compound & space group & method & remark & result \\
\hline
InGaAs (In fraction 0.9375)/AlGaAs (Al fraction 0.125) on a (001) AlAs substrate & - & ML-HSE06 + SOC & this method failed a lab check & conduction band offset E$_{c}$(Al$_{0.125}$Ga$_{0.875}$As) − E$_{c}$(In$_{0.9375}$Ga$_{0.0625}$As) 0.66 eV \\
lithium chloride (110) (rock salt structure) with an indium (101) overlayer & - & ML-r²SCAN+rVV10 & this method failed a lab check & ideal work of separation 0.30 J m-2 \\
Y$_{2}$Au/zinc selenide (001) & - & ML-r2SCAN meta-GGA & - & interfacial energy -1.72 J m-2 \\
FeRuCr$_{4}$ & F$\bar{4}$3m & ML-r2SCAN meta-GGA & - & B$_{0}$ 250 GPa \\